formula & symmetry & case & functional & remark & E$_c$ − ε(0/1-) [eV] \\
\hline
orthorhombic Cu2 Ge1 S2 Se2 Zn1 & Pmn2$_1$ & iodine atom occupying a selenium lattice site (ISe) & ML-HSE06 & further charges may be stable & 0.21 \\
orthorhombic diantimony triselenide & Pnma & palladium atom occupying an antimony lattice site (PdSb) & ML-r2SCAN+rVV10 with HSE06 band edges & further charges may be stable & 1.02 \\
cubic Be3 Te4 Zn1 & P$\bar{4}$3m & lithium atom occupying a zinc lattice site (LiZn) & ML-r2SCAN with HSE06 band edges & further charges may be stable & 2.64 \\
orthorhombic As4 Ba2 Sr1 & Fdd2 & phosphorus atom occupying an arsenic lattice site (PAs) & ML-HSE06 & further charges may be stable & 0.01 \\
monoclinic Ca3 Ga2 P4 & C2/c & manganese atom occupying a gallium lattice site (MnGa) & ML-r2SCAN with HSE06 band edges & further charges may be stable & 1.41 \\
HgSrZn2O2Se2 & P3m1 & Se vacancy & ML-HSE06 & further charges may be stable & 0.01 \\
orthorhombic Mg1 N2 Ti1 & Pna2$_1$ & nitrogen antisite on the magnesium site (NMg) & ML-HSE06 & further charges may be stable & 2.01 \\
orthorhombic B1 Na2 Rb1 S3 & Pmmn & silicon atom occupying a boron lattice site (SiB) & ML-HSE06 & further charges may be stable & 1.18 \\
orthorhombic Ag2 K1 Se4 V1 & Ama2 & strontium atom occupying a silver lattice site ($\mathrm{Sr_{Ag}}$) & ML-r2SCAN+rVV10 with HSE06 band edges & further charges may be stable & 0.21 \\
monoclinic zirconium(IV) fluoride & P2$_1$/c & silicon atom occupying a zirconium lattice site (SiZr) & ML-HSE06 & further charges may be stable & 1.38 \\
tetragonal Ge1 Mg2 P4 Sn1 & I$\bar{4}$ & antimony atom occupying a tin lattice site (SbSn) & ML-HSE06 & further charges may be stable & 0.27 \\
Ag2CdSnTeSe3 & Cm & Au on Te's site & ML-HSE06 & further charges may be stable & 0.13 \\